# Neural-network predictions for real and hypothetical materials (not first-principles results)

According to ML-r2SCAN meta-GGA, a neutral N vacancy in KB₃N₂H₁₂ (Cmcm, no. 63) (N-rich chemical potentials) has a formation energy E_f of 3.77 eV. At the ML-r2SCAN+rVV10 level, GeSnMoO₇ (P2₁/c, no. 14) shows an estimated band-gap energy of 1.95 eV. At the ML-r2SCAN+rVV10 with HSE06 band edges level, I4/mmm TiAl3(101) on Fm-3m ScN(100) (remark: this method failed a lab check) shows an n-type SBH of -0.06 eV. At the ML-r2SCAN meta-GGA level, SiO₂/HfO₂ (amorphous, oxide dipole layer with Ga/Ca = 75/25) (remark: a learned potential made the glass; this method failed a lab check; the HfO2 is largely crystalline) shows a gate threshold voltage shift of -0.215 V. At the ML-r2SCAN with HSE06 band edges level, a La atom occupying a Ca lattice site in ZnCa₂O₃ (Cmc2₁, no. 36) (remark: further charges may be stable) shows a (0/+1) level relative to the valence band maximum of 3.97 eV. According to ML-r2SCAN meta-GGA, crystalline Ta3Pb on amorphous ZrO2 (remark: a learned potential made the glass) has a work of separation W_sep without relaxation of 2.58 J/m2. According to ML-r2SCAN meta-GGA, Ga on Ti's site in Ti2N2O (Cmc21) (remark: further charges may be stable) has a (−1/0) level relative to the valence band maximum of 0.30 eV. At the ML-r2SCAN meta-GGA level, ZnO (000-1) covered by RhSn shows an areal energy density of the interface of 1.28 J/m2.